Estimated by a model fitted to DFT

Q: What does ML-HSE06 give for Li on the Mg site next to N at an O site in rock-salt MgO?
A: The equilibrium binding energy at the conduction band's bottom is -0.65 eV.

Q: What does ML-predicted HSE06 give for the first-neighbour pair formed by one Sn atom in place of a host Ga atom and one Se atom in place of a host P atom in zinc-blende GaP?
A: The binding energy of the 0 complex is 0.06 eV.

Q: What does ML-HSE06 give for an extra, interstitial Be atom beside Sc substituting for Si in 3C-SiC in F-43m?
A: The neutral complex dissociation energy is 3.52 eV.

Task: estimate the estimated HSE06 result for In on Ge's site next to Zn on Ge's site in diamond-cubic Ge in Fd-3m.
Answer: binding energy of the neutral pair 0.06 eV